Sr₂ZnSbP [Cmc2₁], at 300 K / ML-r²SCAN+rVV10 / heat-capacity-weighted anharmonic linewidth-to-frequency ratio in percent 1.7
GaSb₀.₆₂₅As₀.₃₇₅–Al₀.₃₁₂₅In₀.₆₈₇₅P heterointerface, (001) orientation, at the in-plane lattice constant of InP / ML-HSE06 + SOC / estimated E_g(In₀.₆₈₇₅Al₀.₃₁₂₅P) 1.8 eV
DyIr₃B₂ [P6/mmm] / ML-r2SCAN meta-GGA / L* value 77
TaHSe2 [R3m] / ML-r²SCAN shifted to the HSE06 gap + SOC / optical constant n at 589 nm 3.6
Mg₆Rh₂Zn [P3̄m1] / ML-r2SCAN meta-GGA / maximum Drude plasma frequency 5.6 eV
TlNaMgF6 [P42nm] / ML-r²SCAN shifted to the HSE06 gap / long-wavelength birefringence 0.03
Mo₆Al₇ [R3̄m] / ML-r2SCAN meta-GGA / log-log slope of magnetic moment versus volume 6.6
Al₃PTe₂Se [Cm], neutral vacancy on the Se sublattice / ML-r²SCAN+rVV10 / M_tot(with vacancy) − M_tot(pristine) 0.00 Bohr magnetons